ML estimates for materials that may not exist (not simulated directly).

| compound | symmetry | system | functional | remark | result |
|---|---|---|---|---|---|
| amorphous Co66Si23P11 | - | - | ML-r2SCAN | a learned potential made the glass; the modulus is about 15% above a fully relaxed glass's | E-modulus 185 GPa |
| Mg₃CdS₄ | Cmmm, No. 65 | at 300 K | ML-r2SCAN | - | phonon thermal conductivity of the isotopically pure crystal 4.5 W m⁻¹ K⁻¹ |
| NaGa₅Ni₈Al₁₀ | P4mm, No. 99 | - | ML-PBEsol | - | predicted energy band gap 0.00 eV |
| GaAs/AlP0.3125Sb0.6875 on GaAs(110) | - | - | ML-HSE06 with spin–orbit coupling | this method failed a lab check | valence-band offset (GaAs minus AlP₀.₃₁₂₅Sb₀.₆₈₇₅) -0.40 eV |
| ZnLa₂O₄(110) slab | Fd-3m, No. 227 | - | ML-r²SCAN+U | - | E_vac − E_VBM 4.44 eV |
| Li₃GeBO₅ | Pna2₁, No. 33 | - | ML-r²SCAN+rVV10 | - | effective mass of electrons 0.60 m0 |
| C₈H₂₄Cl₄As₂Mo | P4₂/mnm, No. 136 | - | ML-r²SCAN+rVV10 | - | effective mass of electrons 8.6 m0 |
| PN₅S₃F₂ | R3m, No. 160 | - | ML-r²SCAN+rVV10 | - | compression modulus 13.3 GPa |
| thallium in copper at 400 K | - | - | ML-r2SCAN | - | intergranular segregation free energy -0.77 eV |
| C₈H₆ClFO₃ | P2₁, No. 4 | - | ML-r²SCAN and r²SCAN+rVV10 | - | static relative permittivity 3.82 |
| CsErZnTe₃ | Cmcm, No. 63 | - | ML-r²SCAN+rVV10 | - | hole effective mass 0.42 m0 |
| Ti₉GaSn₃P₃N | P6₃/mmc, No. 194 | - | ML-HSE06 | - | predicted energy band gap 0.00 eV |
| bcc Ta (100)/rhombohedral RbNdSe₂ (10-14) interface, coincidence cell 2 | - | - | ML-r²SCAN+rVV10 with HSE06 band edges | this method failed a lab check; 4f levels left out | Ec − EF at the interface 0.26 eV |
| Nd₂Co₁₅Ag₂ | R-3m, No. 166 | - | ML-r2SCAN | - | ΔHf 0.03 eV/atom |
| In0.875Al0.125P/Hg0.4375Zn0.25Mg0.3125S0.3125Se0.6875 on InAs0.625P0.375(001) | - | - | ML-HSE06 with spin–orbit coupling | this method failed a lab check | valence-band offset (In₀.₈₇₅Al₀.₁₂₅P minus Hg₀.₄₃₇₅Zn₀.₂₅Mg₀.₃₁₂₅S₀.₃₁₂₅Se₀.₆₈₇₅) 0.38 eV |
| Fm-3m Pd(111) on P63/mmc Ta3AlC2(0001), fit 2 | - | - | ML-r²SCAN+rVV10 | this method failed a lab check | ideal work of separation (W_sep) 5.65 J/m² |